# A fitted model's guesses (not calculations)

We ran ML-hybrid DFT (HSE06) on K2SrCdSb2 (Ibam) and found that its estimated min. direct gap is 1.38 eV.
When rhombohedral Cr2NiCsO8 (R3m) is calculated with ML-r²SCAN+U, the estimated min. direct gap is 0.65 eV.
When Si2TeWO10 (P4/nbm) is calculated with ML-r²SCAN+U, the estimated min. direct gap is 2.90 eV.
When NbBr4 (Cmc21) is calculated with ML-r²SCAN+rVV10, the estimated min. direct gap is 0.99 eV.
When Rb4Ge2Sb2OS7F2 (P1) is calculated with ML-vdW-DF-cx, the estimated min. direct gap is 2.25 eV.
When tetragonal Cd2H2Se (I-42d) is calculated with ML-DFT (r2SCAN), the estimated min. direct gap is 1.65 eV.
When rhombohedral PdCdO3 (R-3) is calculated with ML-DFT (r2SCAN), the estimated min. direct gap is 1.47 eV.
We ran ML-DFT (r2SCAN) on AgBC4P4 (P-43m) and found that its estimated min. direct gap is 2.84 eV.